osmium (0001) coating on fluorite-type barium fluoride (111) / ML-r2SCAN+rVV10 (remark: this method failed a lab check) / work of separation (WoS) 0.6 J/m^2
K(110) on B-ended MoB2(0001) (rhombohedral MoB2 structure) / ML-r2SCAN+rVV10 (remark: this method failed a lab check) / work of separation (WoS) 1.7 J/m^2
bismuth (0001) coating on B-terminated rhombohedral MoB2-type molybdenum diboride (0001) / ML-r2SCAN+rVV10 (remark: this method failed a lab check) / work of separation (WoS) 0.9 J/m^2
tungsten (110) coating on W5Si3-type pentatungsten trisilicide (101) / ML-r2SCAN+rVV10 (remark: this method failed a lab check) / work of separation (WoS) 5.1 J/m^2